Surrogate-model predictions

When FeTlKCl$_{6}$ (P-31c) is calculated with ML-r2SCAN+rVV10, the distance to the next valence band of its spin is 0.001 eV.
When CuIr$_{4}$Ca$_{2}$As$_{3}$ (P-4m2) is calculated with ML-r2SCAN, the width of hyperbolic range is 0.000 eV.
We ran ML-HSE06 on Ra5Cr5O14 (C2/m) and found that its electronic polarisability is 47.8 Å³ per formula unit.
We ran ML-r2SCAN on Sn$_{3}$In$_{2}$IrY$_{3}$ (P-62m) and found that its absorption of a small sphere in water (700 to 1350 nm) is 4.47 μm²/μm³.